Properties predicted by machine learning for possibly hypothetical materials (not first-principles results)

Calculations on GeRhTe4 (#10) with ML-r2SCAN+rVV10 yield an average interband contribution to Im(ε) in the 800–2500 nm range of 30.
Calculations on SrCaMg2Ni (#123) with ML-r2SCAN yield an average interband contribution to Im(ε) in the 800–2500 nm range of 19.
Calculations on Sr2Zn4HfAl3 (#115) with ML-r2SCAN yield an average interband contribution to Im(ε) in the 800–2500 nm range of 31.
Calculations on La4ZnSiO (#63) with ML-r2SCAN yield an average interband contribution to Im(ε) in the 800–2500 nm range of 31.
With ML-r2SCAN, we obtain for SrTiCr5Sb2Au2 (#129) an average interband contribution to Im(ε) in the 800–2500 nm range of 19.
With ML-r2SCAN, we obtain for Ti2InBi3Pd8Pb3 (P42/mnm) an average interband contribution to Im(ε) in the 800–2500 nm range of 48.
With ML-r2SCAN+rVV10, we obtain for Pd5Cd5Sb (#107) an average interband contribution to Im(ε) in the 800–2500 nm range of 43.
Calculations on BaRhBi11 (#12) with ML-r2SCAN yield an average interband contribution to Im(ε) in the 800–2500 nm range of 57.
Calculations on Ca2Fe4ZnGe3 (P-4m2) with ML-r2SCAN yield an average interband contribution to Im(ε) in the 800–2500 nm range of 33.
Calculations on PtCuZn2 (#63) with ML-r2SCAN yield an average interband contribution to Im(ε) in the 800–2500 nm range of 36.
With ML-r2SCAN, we obtain for Co4NbIn3 (P4/mmm) an average interband contribution to Im(ε) in the 800–2500 nm range of 25.
With ML-r2SCAN, we obtain for LaCu3Ag2 (#191) an average interband contribution to Im(ε) in the 800–2500 nm range of 39.